Output of a DFT surrogate (not calculations):

We ran ML-r2SCAN+rVV10 with HSE06 band edges on a Ru(11-20) contact to monolayer BiOCl (remark: this method failed a lab check) and found that its n-type barrier height is -0.3 eV.
When Cu(111) on top of MnP-type PdSi(011) is calculated with ML-r2SCAN+rVV10 (remark: this method failed a lab check), the interfacial work of separation is 2.8 J m-2.